This document contains no calculations or measurements, only machine-learned estimates of what each named method would give. Some random noise has been added.

If you need the relaxed separation work for the Au (111)/KCl (001) junction incorporating C at an areal density of 11.1 nm^-2 (remark: not checked against measurements), ML-predicted DFT-r2SCAN gives about 0.0 J m⁻².
With exchange and correlation described by ML-predicted r2SCAN+rVV10, the relaxed separation work (lower of the values for leaving the impurity on the film or on the substrate) for the Cu (001)/MgB$_2$ (10-11) stack with N at 12.4 atoms per nm² between the layers (remark: this method has passed no lab check, and failed one on pairs that react) is 1.3 J m⁻².
With exchange and correlation described by ML-predicted DFT-r2SCAN, the interfacial work of separation (both surfaces relaxed, impurity retained by the one that binds it more strongly) for LaOCl (001) coated with Mo (110), with 5.9 atoms of C per square nanometre at the boundary (remark: not checked against measurements) is 0.07 J m⁻².
According to ML-predicted r2SCAN+rVV10, the relaxed separation work (lower of the values for leaving the impurity on the film or on the substrate) for the Pt (001)/La$_2$SiO$_5$ (100) stack with 7.6 Mg atoms per square nanometre between the layers (remark: this method failed a lab check: a work of adhesion's change between two substrates) equals about 1.86 J m⁻².
The short answer is that the ML-predicted r2SCAN+rVV10 film-substrate work of separation (including relaxation, with the impurity remaining on the surface where it is more stable) for Nb (110) in contact with HfN (110) across an interface containing F at an areal density of 11.0 nm^-2 (remark: this method has passed no lab check, and failed one on pairs that react) is 0.8 J m⁻².
For a film of Au (111) on TiO2-terminated SrTiO$_3$ (001) with 3.3 O atoms per square nanometre at the interface (remark: not checked against measurements), we find the ML-predicted DFT-r2SCAN relaxed work of adhesion to be 0.52 J m⁻².
For an overlayer of Al$_3$Sc (111) on α-cristobalite-type SiO$_2$ (001) with C at a coverage of 3/4 ML at the buried interface (remark: this method failed a lab check: a work of adhesion's change between two substrates), the work of adhesion (energy per area to part the interface into relaxed surfaces, leaving the impurity where the energy is lower) expected from ML-predicted r2SCAN+rVV10 is 1.77 J m⁻².
If you need the relaxed film-substrate work of separation for the Pb (001)/WSi$_2$ (110) stack with a sheet density of 1.3e15 S atoms per cm² between the layers (remark: this method has passed no lab check, and failed one on pairs that react), ML-predicted r2SCAN+rVV10 gives 1.1 J m⁻².
The ML-predicted DFT-r2SCAN relaxed separation work for B-terminated NbB$_2$ (0001) covered first with an amount of S equivalent to 0.89 ML and then with Os (0001) (remark: not checked against measurements) is 1.0 J m⁻².
For reference, the ML-predicted DFT-r2SCAN work of adhesion (energy per area to part the interface into relaxed surfaces, leaving the impurity where the energy is lower) for Ir (111) bonded to RuO$_2$ (101) with 4.1 atoms of N per square nanometre in between (remark: not checked against measurements) is about 1.3 J m⁻².
Applied to an interface holding a sheet density of 9.5e14 Zr atoms per cm² between Sn (100) and baddeleyite-type HfO$_2$ (001) (remark: this method failed a lab check: a work of adhesion's change between two substrates), ML-predicted r2SCAN+rVV10 gives the relaxed separation energy per unit area as 2.48 J m⁻².
For the interfacial work of separation (both surfaces relaxed, impurity retained by the one that binds it more strongly) for Tl (0001) bonded to PtSi (011) with 2.6 atoms/nm² of Cl in between (remark: not checked against measurements), the ML-predicted DFT-r2SCAN value is about 0.57 J m⁻².
